# Values estimated by a neural network

Sr8As5Cl (I-4) by ML-r²SCAN+rVV10 => hole effective mass m_h* 0.8 m_0